A fitted model's guesses for materials that may not exist (not simulated directly)

## PdSiTeO6 (space group P312, No. 149)
ML-r²SCAN results
vibrational Helmholtz free energy at 50 K: 81.7 meV atom⁻¹

## Rb6Ca3U3VCl26 (space group Imma, No. 74)
ML-r²SCAN+U results
vibrational Helmholtz free energy at 50 K: 23.8 meV atom⁻¹

## beta-tin(II) tetraborate
ML-r²SCAN results
vibrational Helmholtz free energy at 50 K: 117.7 meV atom⁻¹

## Eu2IClF2 (space group P4mm, No. 99)
ML-r²SCAN results
vibrational Helmholtz free energy at 50 K: 26.9 meV atom⁻¹

## Mg7BeCd4O12 (space group Cmc2_1, No. 36)
ML-r²SCAN results
vibrational Helmholtz free energy at 50 K: 67.9 meV atom⁻¹

## Ag2BaO2 (space group P2_1/c, No. 14)
ML-r²SCAN results
vibrational Helmholtz free energy at 50 K: 34.4 meV atom⁻¹

## SrMnSn (space group P4/nmm, No. 129)
ML-r²SCAN+rVV10 results
vibrational Helmholtz free energy at 50 K: 21.4 meV atom⁻¹

## BaZn2Si3O9 (space group C2)
ML-r²SCAN results
vibrational Helmholtz free energy at 50 K: 83.8 meV atom⁻¹

## ZnAs2O2F8 (space group P-1, No. 2)
ML-r²SCAN+rVV10 results
vibrational Helmholtz free energy at 50 K: 66.8 meV atom⁻¹

## Cu2HfI6 (space group P-1, No. 2)
ML-r²SCAN results
vibrational Helmholtz free energy at 50 K: 14.7 meV atom⁻¹

## AgMg2FeO4 (space group I-42m, No. 121)
ML-r²SCAN results
vibrational Helmholtz free energy at 50 K: 63.2 meV atom⁻¹

## BaNiSn (space group P-6m2, No. 187)
ML-r²SCAN results
vibrational Helmholtz free energy at 50 K: 18.3 meV atom⁻¹

## Tl7Sc9O24 (space group P-1)
ML-r²SCAN results
vibrational Helmholtz free energy at 50 K: 58.4 meV atom⁻¹

## CaNi2Si2 (space group I4/mmm, No. 139)
ML-r²SCAN results
vibrational Helmholtz free energy at 50 K: 43.5 meV atom⁻¹

## MgCo2Se4 (space group Fd-3m)
ML-r²SCAN+U results
vibrational Helmholtz free energy at 50 K: 37.3 meV atom⁻¹

## Rb6GaSb3 (space group P21/m)
ML-r²SCAN+rVV10 results
vibrational Helmholtz free energy at 50 K: 11.5 meV atom⁻¹